Note: every value here is a machine-learned estimate of the named method's result; none was calculated or measured. Some random noise has been added.

ML-predicted r2SCAN relaxed work of separation (cost per unit area of detaching the film, with the impurity on the more favourable face) for a film of Cu(001) on V2C(111) (ζ-Fe2N structure) with 6.7 O atoms per square nanometre at the interface (remark: not checked against measurements): 1.1 J/m2.
For a system consisting of a single Ta interstitial paired with Li at a site normally held by Ge at nearest-neighbour distance in SiGe (F-43m), the ML-predicted HSE06 complex binding energy (sum of the two neutral formation energies minus that of the neutral pair) is about 2.5 eV.
The pair binding energy (neutral charge states, negative if unbound) for Si at a site normally held by Ce as a nearest neighbour of the V_Ce defect in fluorite CeO2, according to ML-predicted HSE06, is about 2.2 eV.
Property: relaxed adhesion energy (work per area to split the interface, minimized over which surface keeps the impurity); system: Ni(111) on zircon-type ZrSiO4(101) with C at a dose of 8.5e14 cm^-2 trapped beneath the film (remark: this method failed a lab check: a work of adhesion's change between two substrates); ML-predicted r2SCAN+rVV10 value: about 1.17 J/m2.
Estimated interface segregation energy (referenced to the dopant inside the semiconductor, negative if the best interface site attracts it) for an extra Ag atom between lattice sites at the boundary between SiGe(110) and a film of Sc3Si5 (remark: an idealized interface) (ML-predicted r2SCAN): about -2.43 eV.
